Estimated by a model fitted to DFT

Within ML-HSE06, Ca on Al's site next to Li on Al's site in theta-Al2O3 (space group C2/m) is found to have a neutral-state association energy of 1.41 eV.
Within surrogate HSE06, the I_C-N_i complex in 4H-SiC is found to have a fixed-charge binding energy (q = +1) of 1.33 eV.
Within ML-predicted HSE06, Ta occupying one Hf site with Nb substituting for Hf as its nearest neighbour in monoclinic HfO2 is found to have a reaction energy gain for Nb_Hf(0) + Ta_Hf(+1) → Nb_Hf–Ta_Hf(+1) of 0.06 eV.
Within ML-predicted HSE06, Al on In's site next to Cd on In's site in cubic InP (space group F-43m) is found to have a binding energy, neutral complex from neutral partners of 0.01 eV.
Within estimated HSE06, B substituting for Sn and the Ag-on-Sn substitution side by side in tetragonal rutile SnO2 is found to have a binding energy for Ag_Sn(+1) + B_Sn(+1) → Ag_Sn–B_Sn(+2) of 1.01 eV.
Within estimated HSE06, iodine in place of one oxygen atom beside iron at an yttrium site in bixbyite Y2O3 (remark: shallow levels aren't counted) is found to have a ε(-2/-3) − E_V of 5.59 eV.
A N_O substitution beside As on the O site in wurtzite ZnO (space group P63mc) was studied in estimated HSE06, where its energy lowering upon pairing, As_O(+1) + N_O(+2) → As_O–N_O(+3) equals 2.07 eV.
Within ML-predicted HSE06, a single F interstitial and Fe at an interstitial site side by side in monoclinic ZrO2 (remark: shallow levels aren't counted) is found to have a transition level below conduction band (-1/-2) of 0.03 eV.
Within ML-HSE06, the Mg_B-P_N pair in h-BN (space group P63/mmc) is found to have a binding energy at E_F = the valence band's top of 4.26 eV.
Within ML-predicted HSE06, Ca at a site normally held by Mo directly beside the Cu_Mo substitutional defect in 2H-MoS2 (space group P63/mmc) is found to have a binding energy (positive if they attract) (Ca_Mo(-1) + Cu_Mo(-1) → Ca_Mo–Cu_Mo(-2)) of 0.89 eV.
Within ML-HSE06, interstitial Na adjacent to S at a site normally held by As in zinc-blende GaAs (space group F-43m) is found to have a binding energy when E_F lies at mid-gap of -0.42 eV.
A Cl_As substitution next to an In_Al substitution in zinc-blende AlAs was studied in estimated HSE06 (remark: shallow levels aren't counted), where its ε(+2/+1) referenced to the valence band edge equals 1.24 eV.
Within ML-estimated HSE06, the nearest-neighbour configuration of substitutional P on the O site and the Sb_Ge substitutional defect in rutile GeO2 (remark: shallow levels aren't counted) is found to have a transition level above valence band (+4/+2) of 0.89 eV.
Within estimated HSE06, interstitial Cl next to interstitial Na in anatase TiO2 (remark: shallow levels aren't counted) is found to have a +2/+1 level relative to the VBM of 2.66 eV.
Within estimated HSE06, Mg at a site normally held by Ga in the first coordination shell of B at a site normally held by Ga in monoclinic Ga2O3 is found to have a binding energy of the complex formed via B_Ga(0) + Mg_Ga(0) → B_Ga–Mg_Ga(0) of 0.54 eV.
Within ML-estimated HSE06, iron in place of one aluminum atom paired with oxygen replacing a nitrogen atom in 2H-AlN is found to have a binding energy when E_F lies at the conduction band's bottom of 0.65 eV.
Within surrogate HSE06, interstitial Cl next to interstitial Cr in diamond cubic Si (space group Fd-3m) (remark: shallow levels aren't counted) is found to have a thermodynamic charge transition level (+2/+1) from the valence band of 0.28 eV.
Within ML-HSE06, the 1NN complex of Be substituting for Si with Zr substituting for Si in β-Si3N4 is found to have a stabilization energy of the pair in Be_Si(0) + Zr_Si(0) → Be_Si–Zr_Si(0) of 0.7 eV.
A single F interstitial in the first coordination shell of Si at a site normally held by Zn in crystalline InGaZnO4, with Ga and Zn ordered in rows was studied in surrogate HSE06 (remark: shallow levels aren't counted), where its transition level above valence band (+2/+1) equals 0.14 eV.
Ag on In's site next to Si on In's site in bixbyite In2O3 was studied in ML-predicted HSE06, where its binding energy with the Fermi level at mid-gap equals 0.98 eV.
Within ML-estimated HSE06, Ba substituting for Zn next to a H atom at an interstitial site in zinc-blende ZnS is found to have a binding energy, neutral complex from neutral partners of 0.17 eV.
Within surrogate r2SCAN, In(i)^+1 in tetragonal SrTiO3 is found to have a migration barrier of 0.97 eV.
A vacancy left by a missing N atom adjacent to a single F interstitial in wurtzite GaN was studied in ML-HSE06, where its neutral-state association energy equals 4.13 eV.
Within ML-estimated HSE06, Li in place of one Ge atom paired with interstitial Ge in diamond-cubic Ge (space group Fd-3m) (remark: shallow levels aren't counted) is found to have a transition level above valence band (+1/-1) of 0.51 eV.
Within ML-predicted HSE06, a single Na interstitial directly beside interstitial Fe in alpha-quartz SiO2 (remark: shallow levels aren't counted) is found to have a thermodynamic +2/+1 level above the valence band of 3.12 eV.
A Be_Si substitution paired with the Si vacancy in sinoite (Si2N2O) was studied in surrogate HSE06 (remark: shallow levels aren't counted), where its -1/-2 level relative to the VBM equals 2.76 eV.
K on the Ga sublattice paired with the Te_P substitutional defect at nearest-neighbour distance in zinc-blende GaP (space group F-43m) was studied in ML-estimated HSE06 (remark: shallow levels aren't counted), where its E(+1/0) − E_VBM equals 0.38 eV.
Within surrogate HSE06, Hf at a site normally held by Mg directly beside substitutional Fe on the Mg site in rock-salt MgO is found to have a binding energy of the 0 complex of 0.82 eV.
Substitutional As on the Te sublattice diffusing with a Te vacancy [+2] in zinc-blende ZnTe was studied in ML-HSE06, where its kinetic barrier to long-range diffusion equals 1.42 eV.
Within estimated HSE06, substitutional N on the O site directly beside the Mg_Hf substitutional defect in hafnon, HfSiO4 (remark: shallow levels aren't counted) is found to have a transition level for +1/0 relative to the VBM of 1.78 eV.
A single Ti atom replacing Zn and Nb at a site normally held by Zn on neighbouring sites in zinc-blende ZnSe (space group F-43m) was studied in ML-predicted HSE06, where its binding energy, neutral complex from neutral partners equals 0.22 eV.
Within ML-HSE06, Ce on O's site next to K on Ce's site in fluorite CeO2 is found to have an energy gain upon Ce_O(+5) + K_Ce(-1) → Ce_O–K_Ce(+4) of 3.52 eV.